Machine-learning estimates, not calculations

Task: estimate the ML-estimated r2SCAN+rVV10 result for PtS(110) [P42/mmc] with a NaI(100) [Fm-3m] overlayer.
Answer: W_sep 0.43 J/m²

Q: What does ML-estimated r2SCAN+rVV10 give for ScGe(010) [Cmcm] with a Ru7B3(10-10) [P63mc] overlayer?
A: The W_sep is 3.76 J/m².

Q: What does ML-estimated r2SCAN+rVV10 give for HfO2(111) (baddeleyite structure) with a Zn(0001) overlayer (remark: this method failed a lab check: a work of adhesion's change between two substrates)?
A: The W_sep is 0.55 J/m².

Q: What does ML-estimated r2SCAN+rVV10 give for BiGaO3(100) [Pcca] with a ZrSiS(001) [P4/nmm] overlayer (remark: this method failed a lab check: work of separation)?
A: The W_sep is 0.5 J/m².

Task: estimate the ML-estimated r2SCAN+rVV10 result for I4/mcm W2B(101) on I-42m Cu2CdSiTe4(110) (remark: this method failed a lab check: work of separation).
Answer: W_sep 2.41 J/m²

Q: What does ML-estimated r2SCAN+rVV10 give for Fm-3m CaTe(100) on P-3m1 MgCl2(0001)?
A: The W_sep is 0.17 J/m².

Q: What does ML-estimated r2SCAN+rVV10 give for Fm-3m YSe(100) on I4/mcm Hf2Si(001)?
A: The W_sep is 1.96 J/m².

Task: estimate the ML-estimated r2SCAN+rVV10 result for Fe(110) [Im-3m] with a LaGa2(10-12) [P6/mmm] overlayer.
Answer: W_sep 2.58 J/m²

Q: What does ML-estimated r2SCAN+rVV10 give for TbMg(111) [Pm-3m] with a NbSi2(10-11) [P6222] overlayer?
A: The W_sep is 2.9 J/m².

Task: estimate the ML-estimated r2SCAN+rVV10 result for GeO2(110) [P42/mnm] with an IrO2(101) [P42/mnm] overlayer (remark: this method failed a lab check: work of separation).
Answer: W_sep 1.16 J/m²

Q: What does ML-estimated r2SCAN+rVV10 give for As2Se3(010) [P21/c] with a BaSnO3(110) [Pm-3m] overlayer?
A: The W_sep is 0.7 J/m².

Q: What does ML-estimated r2SCAN+rVV10 give for Ca3SnO(110) [Pm-3m] with a Sr2Nb2O7(010) [Cmc21] overlayer?
A: The W_sep is 1.17 J/m².